Estimates, from a fitted model

ML-estimated mean atomic volume [Å³]:
PbCuPd$_{2}$: 15.88
MoAsH3O7: 11.71
Ba$_{13}$Si$_{10}$H$_{12}$O$_{34}$F$_{10}$: 13.38
Eu2WO6: 13.00
K$_{2}$ZrSe$_{4}$Pb: 29.0
Ag$_{5}$Ga$_{0.92}$In$_{0.08}$Se$_{4}$ (#61): 22.5
Li$_{4}$Be$_{3}$P$_{3}$Cl$_{0.9}$F$_{0.1}$O$_{12}$: 11.07
Tb$_{0.6}$Dy$_{0.4}$: 31.6